Estimates, from a fitted model

# ML-estimated dielectric constant; ML-estimated average volume per atom [Å³ per atom]; ML-estimated band gap [eV]
PbCa₀.₆Sn₀.₄O₃, 25.9 14.01 2.3
NiO₅Sm₂Sr, 21.1 13.68 2.4
trigonal Ge₄Sb₂Te₇, 187 28.6 0.43
C₄Cl₅Cs, 4.19 23.0 4.0
Br₉Cu₃O₁₉P, 6.1 16.53 2.4
KMgO₄V, 7.2 15.10 3.6
Ga₂Ge₂O₁₃Sr₅Zn, 11.7 13.93 4.6
Li6Ti2O7, 12.7 9.47 4.2
CrMnO₅, 9.2 13.15 1.1
DyS₄Ta [No. 13], 18.3 21.3 1.6
PbTi₀.₆₄Sn₀.₃₆O₃, 592 13.15 3.4
Be₂F₅Li, 4.58 10.97 11.6
Ni3SO6, 7.1 10.57 4.0
Ca₀.₈₉Sr₀.₁₁MnO₃, 38.8 10.51 1.5
Ca₂EuO₆P, 13.2 12.73 3.1
Ba₂TbNb₀.₈₅Ta₀.₁₅Ce₀.₀₁₈O₆.₀₃₆, 40.4 15.20 3.7
O₃ScYb, 23.1 12.00 4.3
Ba2YbCe0.0178Lu0.0002NbO6.04 [Fm-3m], 35.0 14.73 3.9
Ge₃O₈Ta, 18.1 10.30 4.2
H₂Sb₄C₄O, 9.2 18.09 1.4
Bi₃Ca₄GdO₁₀, 18.9 15.89 3.4
CsBr0.4Cl0.6, 6.7 37.3 7.4
Ca₃LaO₁₂P₃, 10.1 12.55 7.3
TlI3, 11.8 41.3 1.5